Rough figures, taken from calculations and perturbed at random.

As for a ZrNI/BiTeI heterobilayer, the conduction band offset (ZrNI relative to BiTeI) with approximate r2SCAN+rVV10 with HSE06 band edges comes out at about 0.7 eV.
For LaOI on HfSe3, the conduction band offset (LaOI relative to HfSe$_3$) expected from approximate r2SCAN+rVV10 with HSE06 band edges is about 2.23 eV.
Method: approximate r2SCAN+rVV10 with HSE06 band edges; property: conduction band offset (ZrSeS relative to WTe$_2$); structure: a ZrSeS/WTe$_2$ heterobilayer (remark: unreliable, as it has next to no gap); value: about -1.2 eV.
Within the approximate r2SCAN+rVV10 with HSE06 band edges approximation, the conduction band offset (MoS$_2$ relative to PdSe$_2$) for a MoS$_2$/PdSe$_2$ heterobilayer takes the value -0.36 eV.
Within the approximate r2SCAN+rVV10 with HSE06 band edges approximation, the conduction band offset (MoSeS relative to PdSe$_2$) for a MoSeS/PdSe$_2$ heterobilayer takes the value -0.58 eV.
For the conduction band offset (WTe$_2$ relative to Mo$_{0.25}$W$_{0.75}$Se$_2$) of WTe2 on Mo0.25W0.75Se2, approximate r2SCAN+rVV10 with HSE06 band edges yields 0.0 eV.
Approximate r2SCAN+rVV10 with HSE06 band edges | a SnO/CH heterobilayer | conduction band offset (SnO relative to CH) | -0.57 eV
According to approximate r2SCAN+rVV10 with HSE06 band edges, the conduction band offset (PtSeS relative to MoSeTe) for PtSeS on MoSeTe equals -0.19 eV.
Within approximate r2SCAN+rVV10 with HSE06 band edges, the conduction band offset (BiOI relative to GaGeTe) for a BiOI/GaGeTe heterobilayer comes to about -0.8 eV.
System: a BiOCl/WSTe heterobilayer (remark: unreliable, as it has next to no gap); functional: approximate r2SCAN+rVV10 with HSE06 band edges; conduction band offset (BiOCl relative to WSTe): -1.7 eV.
Method: approximate r2SCAN+rVV10 with HSE06 band edges; property: conduction band offset (BiOCl relative to Mo$_{0.5}$W$_{0.5}$Se$_2$); structure: a BiOCl/Mo$_x$W$_{1-x}$Se$_2$ (x = 0.5) heterobilayer; value: -1.2 eV.
For the conduction band offset (PtTeSe relative to MoTeS) of a PtTeSe/MoTeS heterobilayer, approximate r2SCAN+rVV10 with HSE06 band edges yields about 0.34 eV.
For BiOCl on Mo0.5W0.5Se2, the conduction band offset (BiOCl relative to Mo$_{0.5}$W$_{0.5}$Se$_2$) at the approximate r2SCAN+rVV10 with HSE06 band edges level of theory is -1.32 eV.
What does approximate r2SCAN+rVV10 with HSE06 band edges give for the conduction band offset (Mg(OH)$_2$ relative to MoSe$_2$) of a Mg(OH)$_2$/MoSe$_2$ heterobilayer? 3.1 eV.
